| crystal | space group | case | method | remark | result |
|---|---|---|---|---|---|
| cubic Mg<sub>21</sub>Ga<sub>7</sub>Ag<sub>3</sub>Pt(221) surface | Pm-3m, no. 221 | - | ML-RPBE | - | RPBE-calculated hydrogen adsorption energy ΔE_H* -0.20 eV |
| NaSbO<sub>3</sub>/KNb<sub>0.25</sub>Ta<sub>0.75</sub>O<sub>3</sub> heterojunction (substrate: LaAl<sub>0.5</sub>Sc<sub>0.5</sub>O<sub>3</sub>(001)) | - | - | an ML model of a dielectric-dependent hybrid with spin–orbit coupling | this method failed a lab check | valence-band offset (NaSbO<sub>3</sub> minus KTa<sub>0.75</sub>Nb<sub>0.25</sub>O<sub>3</sub>) -0.55 eV |
| tetragonal CsNaO(001) surface | P4/nmm, no. 129 | - | ML-r²SCAN | - | ionisation energy 1.64 eV |
| orthorhombic Ti<sub>3</sub>IrO<sub>8</sub> | Immm, no. 71 | O vacancy diffusion, path: the easiest | ML-r2SCAN on a learned potential's paths | - | E<sub>m</sub> 1.29 eV |
| R-3m CuCrO<sub>2</sub>(01-12) deposited on P6<sub>3</sub>mc ZnO(0001)A | - | - | ML-r2SCAN+rVV10 with HSE06 band edges | - | valence-band offset (CuCrO<sub>2</sub> minus ZnO) 0.98 eV |
| BaTiCu4 | P6/mmm | - | ML-r²SCAN | - | unscreened plasma frequency 3.52 eV |
| Ga<sub>0.3125</sub>In<sub>0.6875</sub>As/In<sub>0.3125</sub>Al<sub>0.6875</sub>As<sub>0.4375</sub>Sb<sub>0.5625</sub> heterojunction (substrate: InP(110)) | - | - | ML-HSE06 with spin–orbit coupling | this method failed a lab check | valence-band offset (In<sub>0.6875</sub>Ga<sub>0.3125</sub>As minus In<sub>0.3125</sub>Al<sub>0.6875</sub>As<sub>0.4375</sub>Sb<sub>0.5625</sub>) -0.26 eV |
| In(101) on Zr-ended SrZrO3(101) (orthorhombic perovskite structure) | - | - | ML-r2SCAN+rVV10 with HSE06 band edges | - | n-SBH 1.62 eV |
| hexagonal Al<sub>4</sub>Fe<sub>10</sub>Co<sub>7</sub>Ni<sub>15</sub> | P-6, no. 174 | interchange of one Ni atom and one Co atom, charge: 0 | ML-r²SCAN | - | energy required to interchange two atoms on nearby lattice sites -0.16 eV |
| monoclinic Ag<sub>3</sub>CdI<sub>3</sub>(11-1) surface | C2/m, no. 12 | from the bulk band edges | ML-r2SCAN+rVV10 | - | ionisation energy 5.46 eV |
| MnAl2Se3I | Cm | - | ML-HSE06 | - | estimated bandgap 2.19 eV |
| benitoite-type BaSi<sub>4</sub>O<sub>9</sub> | - | H interstitial (H<sub>i</sub>), in the growth that favours it most | ML-r2SCAN with HSE06 band edges | further charges may be stable | formation energy ΔE<sub>f</sub> with the Fermi level at the center of the bandgap 1.58 eV |
| hexagonal WTe<sub>2</sub> | P6<sub>3</sub>/mmc, no. 194 | Te-on-W antisite (Te<sub>W</sub>) | ML-DD-RSH-CAM | further charges may be stable | (+1/0) CTL above the VBM 0.33 eV |
| triclinic Dy<sub>2</sub>NiGe<sub>4</sub>O<sub>12</sub> | P-1, no. 2 | Ni vacancy diffusion, ion charge: 2, path: the easiest | ML-r2SCAN on a learned potential's paths | - | E<sub>m</sub> 2.02 eV |
| tetragonal NbRhPd<sub>2</sub> | P4/mmm, no. 123 | - | ML-r²SCAN | - | G 111 GPa |
| cubic TiMoY<sub>4</sub> | F-43m, no. 216 | - | ML-r²SCAN | - | G 27.5 GPa |